Estimates, from a fitted model

ML-estimated band gap [eV]
ErSc₃SeO₅, 3.11
O₀.₉₉Sb₀.₀₁, 3.18
PSeTb, 1.09
EuCdSnS₄, 2.22
ZnO₁.₂S₀.₈H₂, 4.29
Cs2AgBiCl1.75I4.25, 2.07
ZnWS₄, 2.09
Ni₀.₁Cu₀.₉Co₂O₄, 0.79